Machine-learning estimates, not calculations

compound  functional  remark  W_sep [J/m^2]
WSi2(001)/Hf(10-11)  ML-r2SCAN+rVV10  -  4.41
ThN(111)/HfIr3(111)  ML-r2SCAN+rVV10  -  4.42
LaPd3(110)/TiB2(10-12)  ML-r2SCAN+rVV10  -  3.53
Fm-3m NdS(100) on P4/nmm ZrSiSe(001)  ML-r2SCAN+rVV10  -  0.74
PrMg2(100)/Ho(0001)  ML-r2SCAN+rVV10  -  2.25
GeSe(001)/TiS3(001)  ML-r2SCAN+rVV10  -  0.22
Hf(10-11)/LaScO3(100)  ML-r2SCAN+rVV10  this method failed a lab check: work of separation  2.06
GaO2H(100)/AgAlTe2(110)  ML-r2SCAN+rVV10  -  0.64
LaRh(010)/VN(100)  ML-r2SCAN+rVV10  -  1.95
ErMg(100)/TmMg(100)  ML-r2SCAN+rVV10  -  2.71
TbHg(111)/AlN(10-10)  ML-r2SCAN+rVV10  this method failed a lab check: work of separation  2.23
P42/mnm MoO2(001) on P6222 TaGe2(10-11)  ML-r2SCAN+rVV10  -  1.52
Ta2C(0001)/GdAlO3(110)  ML-r2SCAN+rVV10  this method failed a lab check: work of separation  2.12
Nb4N5(100)/Co2B(110)  ML-r2SCAN+rVV10  -  4.02
In(110)/Ca3BiN(100)  ML-r2SCAN+rVV10  this method failed a lab check: work of separation  1.32
cubic La(100)/BaSnO3(100)  ML-r2SCAN+rVV10  this method failed a lab check: work of separation  3.35